Compound	Space group	Theory	Remark	Result
Na$_4$V$_2$O$_7$	P2$_1$2$_1$2$_1$	ML-DFT-r2SCAN	-	effective hole mass 17.6 m_e
MnTa$_3$Se$_8$	Imm2	ML-r²SCAN+rVV10	-	bulk elastic modulus 39.9 GPa
crystalline Mo$_3$WC$_4$/amorphous Al$_2$O$_3$ interface, with 7 O/nm² at the interface	-	ML-DFT-r2SCAN	a learned potential made the glass	work of separation with slabs frozen at the interface geometry 1.80 J m-2
NiSi$_2$ on diamond(111)	-	ML-DFT-r2SCAN	-	interface energy 2.90 J m-2